Q: What does ML-r2SCAN+rVV10 give for As and Sb on each other's sites in In4Sb3As in P-43m (charge: 0)?
A: The energy to exchange two nearby atoms is -0.13 eV.

Task: estimate the ML-r2SCAN+rVV10 result for one sulfur and one tellurium atom with their lattice sites swapped in ordered GeTe0.75S0.25 in P-1 (charge: 0).
Answer: energy to exchange two nearby atoms -0.04 eV

Task: estimate the ML-r2SCAN+U result for one lanthanum and one barium atom with their lattice sites swapped in Mn2LaBaO5 in P4/nmm (charge: 0).
Answer: energy to exchange two nearby atoms 0.50 eV

Task: estimate the ML-r2SCAN result for one boron and one cobalt atom with their lattice sites swapped in Co2TaB in P2_1/c (charge: 0).
Answer: energy to exchange two nearby atoms 3.10 eV

Task: estimate the ML-r2SCAN+rVV10 result for P and Sb on each other's sites in Mo2Sb3P2 in P1 (charge: 0).
Answer: energy to exchange two nearby atoms 0.19 eV

Task: estimate the ML-r2SCAN+rVV10 result for one phosphorus and one yttrium atom with their lattice sites swapped in YP in Fm-3m (charge: 0).
Answer: energy to exchange two nearby atoms 10.44 eV

Q: What does ML-r2SCAN give for In and Ga on each other's sites in Ga7InAs8 in Cm (charge: 0)?
A: The energy to exchange two nearby atoms is -0.09 eV.

Q: What does ML-r2SCAN give for one iron and one lanthanum atom with their lattice sites swapped in Tl2FeLa6 in C2/m (charge: 0)?
A: The energy to exchange two nearby atoms is 2.36 eV.

Task: estimate the ML-r2SCAN result for one gold and one silicon atom with their lattice sites swapped in Au2SiSe3 in Cc (charge: 0).
Answer: energy to exchange two nearby atoms 2.17 eV

Q: What does ML-r2SCAN give for one nickel and one cobalt atom with their lattice sites swapped in Ni5Co2Al2Hf2 in P-1 (charge: 0)?
A: The energy to exchange two nearby atoms is -0.08 eV.

Task: estimate the ML-r2SCAN result for one gold and one nickel atom with their lattice sites swapped in Ni3Au8Ba3 in Pnnm (charge: 0).
Answer: energy to exchange two nearby atoms 0.14 eV

Task: estimate the ML-r2SCAN result for Mg and Sc on each other's sites in Sr15Hf6MgZr2Sc5Cu3 in I4mm (charge: 0).
Answer: energy to exchange two nearby atoms 0.11 eV